# Approximate values from a learned model for known or invented materials

Calculations on a pair of La_Pb and Pb_La antisite defects in PbLa₄SnS₈ [I4̄] (charge: 0) with ML-r2SCAN+rVV10 yield a formation energy of a pair of neighbouring anti-site defects of 0.0 eV.

With ML-DFT-r2SCAN, we obtain for a pair of Tl_Sr and Sr_Tl antisite defects in SrTl₂F₈ [I422] (charge: 0) a formation energy of a pair of neighbouring anti-site defects of 1.8 eV.

Calculations on Sn and Sr on each other's sites in K4Sr2SnP4 [Cc] (charge: 0) with ML-r2SCAN+rVV10 yield a formation energy of a pair of neighbouring anti-site defects of 2.1 eV.

With ML-r2SCAN+U, we obtain for Sn and P on each other's sites in ZnSn3(P2O7)2 [P21/c] (charge: 0) a formation energy of a pair of neighbouring anti-site defects of 3.0 eV.

Calculations on a pair of Co_Te and Te_Co antisite defects in CoFeTe₄ [P2₁/c] (charge: 0) with ML-DFT-r2SCAN yield a formation energy of a pair of neighbouring anti-site defects of 3.6 eV.

Calculations on a pair of Sb_Zn and Zn_Sb antisite defects in BaZn₃Sb₃ [P6₃/m] (charge: 0) with ML-r2SCAN+rVV10 yield a formation energy of a pair of neighbouring anti-site defects of 1.7 eV.

With ML-DFT-r2SCAN, we obtain for a pair of Mg_Re and Re_Mg antisite defects in ReMg₃ [I4/mmm] (charge: 0) a formation energy of a pair of neighbouring anti-site defects of 1.5 eV.

Calculations on a pair of Ba_Pd and Pd_Ba antisite defects in BaPd₄O₈ [R3̄m] (charge: 0) with ML-r2SCAN+U yield a formation energy of a pair of neighbouring anti-site defects of 3.4 eV.